These calculated values have been blurred a little, so none is exact

approximate HSE06 predicts that a pair made of carbon replacing boron and a missing boron atom in boron nitride (space group F-43m) has a binding energy (positive if they attract) (C_B(+1) + v_B(-1) → C_B–v_B(0)) of 1.37 eV.